Surrogate-model predictions

Ccce AuSn4(010) on Pbam Ca2SnO4(101) by ML-r2SCAN+rVV10 (remark: this method failed a lab check: work of separation) -> interfacial work of separation 0.81 J/m2
trigonal MgI₂(0001) covered by cubic CoSi₂(110) by ML-r2SCAN+rVV10 (remark: this method failed a lab check: work of separation) -> interfacial work of separation 0.35 J/m2
Fd-3m HfMo2(110) on Fm-3m HfB12(110) by ML-r2SCAN+rVV10 -> interfacial work of separation 6.68 J/m2
rhombohedral NaBiO₃(0001) covered by orthorhombic InI(010) by ML-r2SCAN+rVV10 -> interfacial work of separation 0.5 J/m2
Pm-3m TbMg(110) on P42/m PdS(110) by ML-r2SCAN+rVV10 (remark: this method failed a lab check: work of separation) -> interfacial work of separation 3.12 J/m2
Fm-3m Pt(111) on P63mc ZnS(0001)A [4H polytype] by ML-r2SCAN+rVV10 (remark: this method failed a lab check: work of separation) -> interfacial work of separation 2.2 J/m2
C2/m CuAl(001) on F-43m NbFeSb(110) by ML-r2SCAN+rVV10 (remark: this method failed a lab check: work of separation) -> interfacial work of separation 2.61 J/m2
t-ZrO₂(001) covered by cubic Ni₃Ge(111) by ML-r2SCAN+rVV10 (remark: this method failed a lab check: work of separation) -> interfacial work of separation 1.14 J/m2
cubic Laves phase YPt₂(111) covered by hexagonal SrPd₅(0001) by ML-r2SCAN+rVV10 -> interfacial work of separation 4.74 J/m2
palmierite-type Ba₃V₂O₈(011̄2) covered by cubic ScPd₃(100) by ML-r2SCAN+rVV10 (remark: this method failed a lab check: work of separation) -> interfacial work of separation 1.08 J/m2
monoclinic Nb₂Se(001) covered by D03-ordered Fe₃Al(110) by ML-r2SCAN+rVV10 -> interfacial work of separation 2.08 J/m2
α-Li₃N(101̄0) covered by monoclinic YTaO₄(010) by ML-r2SCAN+rVV10 -> interfacial work of separation 1.33 J/m2